Machine-learning estimates for known or invented materials.

We ran ML-r²SCAN shifted to the HSE06 gap on ZnH4C4O4 (C2/c) and found that its V_d is 58. When trigonal GaIMgO6 (No. 150) is calculated with ML-r²SCAN shifted to the HSE06 gap, the V_d is 43.